Neural-network predictions for materials that may not exist.

ML-r²SCAN+rVV10 with HSE06 band edges predicts that Pn-3m Cu2O(111) on P-3m1 ZrSe2(0001) has a valence-band edge of Cu2O above that of ZrSe2 of -0.13 eV.

ML-r²SCAN+rVV10 with HSE06 band edges gives an orthorhombic RuGa2(111)/trigonal ZrS2(0001) stack a valence-band edge of RuGa2 above that of ZrS2 of 1.58 eV.

ML-r²SCAN+rVV10 with HSE06 band edges predicts that a tetragonal Ba4Sb2O(101)/cubic Ge(100) stack has a valence-band edge of Ba4Sb2O above that of Ge of -0.51 eV.

ML-r²SCAN+rVV10 with HSE06 band edges gives an orthorhombic InI(001)/orthorhombic CsS(010) stack a valence-band edge of InI above that of CsS of 0.22 eV.

ML-r²SCAN+rVV10 with HSE06 band edges predicts that an orthorhombic GeS(001)/cubic BP(110) stack has a valence-band edge of GeS above that of BP of -0.05 eV.

ML-r²SCAN+rVV10 with HSE06 band edges gives R-3m GeSb2Te4(0001) on I41/amd YPO4(100) a valence-band edge of GeSb2Te4 above that of YPO4 of 4.01 eV.

ML-r²SCAN+rVV10 with HSE06 band edges predicts that an orthorhombic ScAlN2(010) [wurtzite (10-10)]/tetragonal BaTiO3(110) stack has a valence-band edge of ScAlN2 above that of BaTiO3 of 2.17 eV.

ML-r²SCAN+rVV10 with HSE06 band edges gives a tetragonal Sr4As2O(101)/rhombohedral Al2O3(0001) stack, lattice match 2 a valence-band edge of Sr4As2O above that of Al2O3 of 3.75 eV.

ML-r²SCAN+rVV10 with HSE06 band edges predicts that F-43m CdS(110) on Cmc21 HfGeTe4(010) has a valence-band edge of CdS above that of HfGeTe4 of -1.52 eV.

ML-r²SCAN+rVV10 with HSE06 band edges gives a trigonal Cs2PtC2(10-10)/tetragonal MnF2(100) stack a valence-band edge of Cs2PtC2 above that of MnF2 of 4.09 eV.

ML-r²SCAN+rVV10 with HSE06 band edges gives I41/a SrWO4(001) on R-3m Ba3Nb2O8(01-12) a valence-band edge of SrWO4 above that of Ba3Nb2O8 of -0.54 eV.

ML-r²SCAN+rVV10 with HSE06 band edges gives a trigonal TiS2(0001)/rhombohedral AgScO2(0001) stack a valence-band edge of TiS2 above that of AgScO2 of 0.34 eV.

ML-r²SCAN+rVV10 with HSE06 band edges gives a tetragonal Ba3TiS5(001)/cubic BaF2(110) stack, lattice match 3 a valence-band edge of Ba3TiS5 above that of BaF2 of 5.33 eV.

ML-r²SCAN+rVV10 with HSE06 band edges gives P42/mnm SnO2(100) on I-42d CuGaSe2(110) a valence-band edge of SnO2 above that of CuGaSe2 of -2.81 eV.

ML-r²SCAN+rVV10 with HSE06 band edges predicts that a TiO2(112) (I4_1/amd)/rhombohedral Ga2O3(01-12) stack has a valence-band edge of TiO2 above that of Ga2O3 of 0.44 eV.

ML-r²SCAN+rVV10 with HSE06 band edges gives R-3m BaTiF6(11-20) on R-3m Ba3P2O8(0001) a valence-band edge of BaTiF6 above that of Ba3P2O8 of -4.28 eV.